ML-r2SCAN with HSE06 band edges predicts that interstitial H in CsSm(CO3)2 (space group C2/c) (in the growth that favours it most) (remark: further charges may be stable) has a formation energy with Fermi level in mid gap of 1.52 eV.
an ML model of the study of a defect (r2SCAN, against HSE06's band edges) gives the Mg_i defect in tetragonal Th2GeSiO8 (space group I-4) (remark: further charges may be stable) a defect's formation energy in mid-gap, under the growth that favours it of 3.29 eV.
ML-r2SCAN with HSE06 band edges gives Ru on P's site in RhP2 (space group P21/c) (in the growth that favours it most) (remark: further charges may be stable) a formation energy with Fermi level in mid gap of 2.70 eV.
ML-r2SCAN with HSE06 band edges gives O on C's site in SiC (space group P63mc) (in the growth that favours it most) (remark: further charges may be stable) a formation energy with Fermi level in mid gap of 2.64 eV.
an ML model of the study of a defect (r2SCAN, against HSE06's band edges) predicts that the F_i defect in trigonal SrZr2NiB4O12 (space group P-31c) (remark: further charges may be stable) has a defect's formation energy in mid-gap, under the growth that favours it of 0.99 eV.
an ML model of the study of a defect (r2SCAN, against HSE06's band edges) gives the Si_V defect in tetragonal YVO4 (space group I41/a) (remark: further charges may be stable) a defect's formation energy in mid-gap, under the growth that favours it of 0.45 eV.
ML-r2SCAN with HSE06 band edges gives the N_O defect in triclinic ordered Hf0.875Ti0.125O2 (space group P1) (in the growth that favours it most) (remark: further charges may be stable) a formation energy with Fermi level in mid gap of 1.91 eV.
ML-r2SCAN+rVV10 with HSE06 band edges predicts that the Sm_Y defect in rhombohedral KYS2 (space group R-3m) (in the growth that favours it most) (remark: further charges may be stable) has a formation energy with Fermi level in mid gap of 0.03 eV.
an ML model of the study of a defect (r2SCAN+rVV10, against HSE06's band edges) gives the Ag_Cd defect in tetragonal ordered CdTe0.5Se0.5 (space group P-4m2) (remark: further charges may be stable) a defect's formation energy in mid-gap, under the growth that favours it of 0.56 eV.
ML-r2SCAN+rVV10 with HSE06 band edges gives the Li_i defect in tetragonal Ba3SrCa2Al4As8 (space group I-4) (in the growth that favours it most) (remark: further charges may be stable) a formation energy with Fermi level in mid gap of 0.57 eV.
an ML model of the study of a defect (r2SCAN, against HSE06's band edges) predicts that the H_i defect in tetragonal CdZnSi2P4 (space group I-4) (remark: further charges may be stable) has a defect's formation energy in mid-gap, under the growth that favours it of 1.55 eV.
ML-r2SCAN+rVV10 with HSE06 band edges predicts that the Si_P defect in rhombohedral ordered InAs0.5P0.5 (space group R3m) (in the growth that favours it most) (remark: further charges may be stable) has a formation energy with Fermi level in mid gap of 1.04 eV.
ML-r2SCAN with HSE06 band edges predicts that the As_Si defect in tetragonal Zn2SnSiP4 (space group I-4) (in the growth that favours it most) (remark: further charges may be stable) has a formation energy with Fermi level in mid gap of 1.17 eV.
ML-r2SCAN with HSE06 band edges predicts that Y on Sc's site in CsTl2Sc3F12 (space group R-3m) (in the growth that favours it most) (remark: further charges may be stable) has a formation energy with Fermi level in mid gap of 0.37 eV.
ML-r2SCAN+rVV10 with HSE06 band edges predicts that the V_P defect in orthorhombic ZnSnAsP (space group I212121) (in the growth that favours it most) (remark: further charges may be stable) has a formation energy with Fermi level in mid gap of 1.40 eV.
an ML model of the study of a defect (r2SCAN, against HSE06's band edges) predicts that the Lu_Zr defect in orthorhombic ZrO2 (space group Pca21) (remark: further charges may be stable) has a defect's formation energy in mid-gap, under the growth that favours it of -0.21 eV.
ML-r2SCAN with HSE06 band edges gives the F_O defect in monoclinic Ni3(AsO4)2 (space group P21/c) (in the growth that favours it most) (remark: further charges may be stable) a formation energy with Fermi level in mid gap of 1.03 eV.
an ML model of the study of a defect (r2SCAN+rVV10, against HSE06's band edges) predicts that the H_i defect in tetragonal Be4PoTe3 (space group I-42m) (remark: further charges may be stable) has a defect's formation energy in mid-gap, under the growth that favours it of 1.60 eV.
ML-r2SCAN+rVV10 with HSE06 band edges predicts that the N_S defect in monoclinic Cu2Al2Te3S (space group C2) (in the growth that favours it most) (remark: further charges may be stable) has a formation energy with Fermi level in mid gap of 1.73 eV.
ML-r2SCAN+rVV10 with HSE06 band edges gives the V_Cr defect in monoclinic Cr2S3 (space group Cc) (in the growth that favours it most) (remark: further charges may be stable) a formation energy with Fermi level in mid gap of 1.76 eV.
ML-r2SCAN+rVV10 with HSE06 band edges predicts that Al on Zn's site in CaZn2Sb2 (space group P-3m1) (in the growth that favours it most) (remark: further charges may be stable) has a formation energy with Fermi level in mid gap of 0.51 eV.
ML-r2SCAN+rVV10 with HSE06 band edges predicts that the V_O defect in rhombohedral Bi6SO12 (space group R-3) (in the growth that favours it most) (remark: further charges may be stable) has a formation energy with Fermi level in mid gap of 0.73 eV.
an ML model of the study of a defect (r2SCAN, against HSE06's band edges) predicts that O vacancy in ZnGa2TiO6 (space group P21/c) (remark: further charges may be stable) has a defect's formation energy in mid-gap, under the growth that favours it of 0.05 eV.
ML-r2SCAN+rVV10 with HSE06 band edges gives Li on Se's site in SiSeS (space group Pna21) (in the growth that favours it most) (remark: further charges may be stable) a formation energy with Fermi level in mid gap of 1.78 eV.